crystal & functional & remark & formation energy [eV/atom] \\
\hline
melt-quenched amorphous zirconium silicon hafnium titanium oxide (Si/(Zr+Si+Hf+Ti) = 0.13, Hf/(Zr+Si+Hf+Ti) = 0.1, Ti/(Zr+Si+Hf+Ti) = 0.05) & ML-r2SCAN+rVV10 & a learned potential made the glass & -3.6 \\
a-Co–Ta–W (62 at.% Co, 26 at.% Ta and 12 at.% W) & ML-DFT-r2SCAN & a learned potential made the glass & 0.1 \\
melt-quenched amorphous Hf-Al-Si-O-N (cation ratio Hf:Al:Si = 69:23:8, N/(N+O) = 0.6) & ML-r2SCAN+rVV10 & a learned potential made the glass & -2.3 \\
melt-quenched amorphous AlNbO$_x$ (Al:Nb = 86:14) & ML-r2SCAN+rVV10 & a learned potential made the glass & -3.2 \\
melt-quenched amorphous Ga–As–Te (16 at.% Ga, 12 at.% As and 72 at.% Te) & ML-r2SCAN+rVV10 & a learned potential made the glass & 0.0 \\
melt-quenched amorphous Si-Mg-Zr-O-N (cation ratio Si:Mg:Zr = 61:28:11, N/(N+O) = 0.13) & ML-r2SCAN+rVV10 & a learned potential made the glass & -2.8 \\
melt-quenched amorphous SiWO$_x$ (Si:W = 71:29) & ML-r2SCAN+rVV10 & a learned potential made the glass & -2.7 \\
Si$_{25.4}$Ga$_{4.2}$Zn$_{3.9}$Sn$_{1.8}$O$_{64.7}$ glass & ML-r2SCAN+rVV10 & a learned potential made the glass & -2.7 \\
amorphous S74K26 oxide & ML-r2SCAN+rVV10 & a learned potential made the glass & -1.9 \\
amorphous Fe68K24La8 & ML-DFT-r2SCAN & a learned potential made the glass & 0.2 \\
a-Co–Hf–Fe–P (50 at.% Co, 22 at.% Hf, 15 at.% Fe and 13 at.% P) & ML-DFT-r2SCAN & a learned potential made the glass & -0.3 \\
melt-quenched amorphous Ir–Si–B (32 at.% Ir, 16 at.% Si and 52 at.% B, density 2.272 g/cm³) & ML-r2SCAN+rVV10 & a learned potential made the glass & -0.1 \\
a-La–Ti–B (64 at.% La, 20 at.% Ti and 16 at.% B, density 2.763 g/cm³) & ML-r2SCAN+rVV10 & a learned potential made the glass & 0.2 \\
melt-quenched amorphous PZrO$_x$ (P:Zr = 60:40) & ML-r2SCAN+rVV10 & a learned potential made the glass & -2.9 \\
melt-quenched amorphous AlSnLuO$_x$ (Al:Sn:Lu = 61:31:8) & ML-r2SCAN+rVV10 & a learned potential made the glass & -2.7 \\
melt-quenched amorphous Si$_{0.545}$N$_{0.455}$:H (12 at.% H, density 2.270 g/cm³) & ML-r2SCAN+rVV10 & a learned potential made the glass & -0.6 \\